Estimated by a model fitted to DFT

Calculations on B at a site normally held by In adjacent to Ti substituting for Ga in InGaZnO4 (space group P2/m) (an ordered alloy) with estimated HSE06 yield a binding energy at E_F = the valence band's top of -0.12 eV.
Calculations on Se on the O sublattice and substitutional Fe on the Hf site on neighbouring sites in monoclinic HfO2 (space group P21/c) with surrogate HSE06 yield a complex binding energy, Fe_Hf(-2) + Se_O(0) → Fe_Hf–Se_O(-2) of 0.9 eV.
With ML-estimated HSE06, we obtain for one B atom in place of a host La atom next to substitutional Ta on the La site in hexagonal La2O3 (remark: shallow levels aren't counted) a transition level below conduction band (0/-2) of 0.69 eV.
With surrogate HSE06, we obtain for substitutional germanium on the magnesium sublattice next to a chromium interstitial in MgO (space group Fm-3m) (remark: shallow levels aren't counted) an energy of the +5/+4 transition above the valence band top of 1.1 eV.